Estimates, from a fitted model

For each compound: ML-estimated energy of formation [eV/atom]; ML-estimated bulk modulus B [GPa]; ML-estimated Debye temperature [kelvins]; ML-estimated average volume per atom [Å³/atom]
O3Sm -2.44, 116, 374, 12.8
TiCu2Sn -0.24, 118, 277, 15.1
NiK8I2O4 -1.50, 22.6, 201, 28
Al2Au3 -0.38, 132, 217, 16.4
monoclinic Al4O7Zn (C2/c, monoclinic) -3.21, 153, 634, 11.3
AlIrO6Ta -2.39, 238, 510, 10.4
BrHoO4Sm2 -3.63, 89, 308, 17.3
monoclinic Br3Rh (C2/m, monoclinic) -0.59, 23.2, 161, 26
S2O5 -1.18, 9.2, 217, 16.0
NaErCl2O4 -1.77, 35.5, 257, 16.5
CsNTi2 -0.75, 42.2, 235, 23
Os4Sn13 -0.06, 107, 255, 22
EuI12La3 -1.71, 21.1, 129, 41
O4SbTl -1.29, 163, 363, 12.7
MgO6Pr2Se2 -2.52, 85, 350, 14.8
La2As -1.15, 62, 237, 29